Machine-learning estimates, not calculations

1. bcc W(100)/tetragonal RbN₃(001): ML-estimated r²SCAN+rVV10 (remark: this method failed a lab check: work of separation) work of separation W_sep 1.8 J/m2
2. cubic SrHg(111)/hexagonal Pt₂Si₃(0001): ML-estimated r²SCAN+rVV10 work of separation W_sep 1.7 J/m2
3. hexagonal LiPd(10-10)/B20 PdGa(100): ML-estimated r²SCAN+rVV10 work of separation W_sep 2.9 J/m2
4. rhombohedral CuInO₂(01-12)/tetragonal ZnF₂(110): ML-estimated r²SCAN+rVV10 work of separation W_sep 0.7 J/m2
5. Fm-3m Co2FeAl(110) on C2/m TiO(201): ML-estimated r²SCAN+rVV10 work of separation W_sep 3.1 J/m2
6. Pm-3m TmMg(110) on P63/mmc BN(0001): ML-estimated r²SCAN+rVV10 (remark: this method failed a lab check: work of separation) work of separation W_sep 0.5 J/m2
7. P-62m Pd2Ge(10-10) on P63/mmc C(0001): ML-estimated r²SCAN+rVV10 work of separation W_sep 0.5 J/m2
8. Ca(111)–Sr-terminated SrZrO₃(101) interface: ML-estimated r²SCAN+rVV10 (remark: this method failed a lab check: a work of adhesion's change between two substrates) work of separation W_sep 0.9 J/m2
9. cubic SrTl(100)/tetragonal Mn₂Au(001): ML-estimated r²SCAN+rVV10 work of separation W_sep 2.1 J/m2
10. rutile IrO₂(100)/cubic YSe(100): ML-estimated r²SCAN+rVV10 work of separation W_sep 3.5 J/m2
11. P42/mnm MgSb2O6(100) on Fm-3m LuN(100): ML-estimated r²SCAN+rVV10 work of separation W_sep 1.7 J/m2
12. hexagonal Mo₂GaC(10-10)/tetragonal Ta₂Si(211): ML-estimated r²SCAN+rVV10 work of separation W_sep 3 J/m2
13. CoAl(110)–MgTiO₃(10−14) interface: ML-estimated r²SCAN+rVV10 (remark: this method failed a lab check: a work of adhesion's change between two substrates) work of separation W_sep 1.3 J/m2
14. tetragonal BaO₂(001)/rhombohedral NaErS₂(10-14): ML-estimated r²SCAN+rVV10 work of separation W_sep 1.2 J/m2
15. cubic RhSi(110)/cubic K₂Se(110): ML-estimated r²SCAN+rVV10 (remark: this method failed a lab check: work of separation) work of separation W_sep 0.9 J/m2
16. delafossite PtCoO₂(0001)/hexagonal Hf₅Al₃N(10-10): ML-estimated r²SCAN+rVV10 work of separation W_sep 6.3 J/m2
17. orthorhombic Ba₂ZnAs₂(010)/trirutile MgSb₂O₆(001): ML-estimated r²SCAN+rVV10 work of separation W_sep 2.2 J/m2
18. Pbcn W2C(010) on Fdd2 PtF4(010): ML-estimated r²SCAN+rVV10 (remark: this method failed a lab check: work of separation) work of separation W_sep 5.1 J/m2
19. cubic CoAl₂O₄(110)/zinc-blende BeTe(110): ML-estimated r²SCAN+rVV10 work of separation W_sep 1.6 J/m2
20. cubic TiN(100)/cubic NaBr(110): ML-estimated r²SCAN+rVV10 (remark: this method failed a lab check: work of separation) work of separation W_sep 0.4 J/m2
21. L12 ThRh₃(100)/tetragonal Sn(110): ML-estimated r²SCAN+rVV10 work of separation W_sep 3.9 J/m2
22. orthorhombic NbB(010)/defect chalcopyrite ZnAl₂Te₄(100): ML-estimated r²SCAN+rVV10 (remark: this method failed a lab check: work of separation) work of separation W_sep 1.7 J/m2
23. A15 Nb₃Au(110)/delafossite PtCoO₂(0001): ML-estimated r²SCAN+rVV10 work of separation W_sep 6.8 J/m2
24. rhombohedral CsGeI₃(11-20)/cubic Na₂Se(110): ML-estimated r²SCAN+rVV10 work of separation W_sep 0.4 J/m2